Sr₄RhP₈ [Pmm2, orthorhombic] | ML-DFT-r2SCAN | atomisation energy per atom: 3.95 eV/atom